Surrogate-model predictions

compound	theory	remark	result
C2/m Sr2Ru3O10(10-1) on P-6m2 WN(10-12)	ML-predicted r²SCAN+rVV10	-	work of separation per unit area 4.81 J/m^2
hafnium nitride (110) (rock salt structure) covered by nickel (111)	ML-predicted r²SCAN+rVV10	this method has passed no lab check, and failed one on pairs that react	interface separation energy 3.89 J/m^2
cubic rhodium (110) on a cubic potassium (110) substrate	ML-predicted r²SCAN+rVV10	-	work of separation per unit area 1.4 J/m^2
tetragonal ruthenium dioxide (100) on a monoclinic lead sesquioxide (100) substrate	ML-predicted r²SCAN+rVV10	this method failed a lab check: work of separation	work of separation per unit area 1.1 J/m^2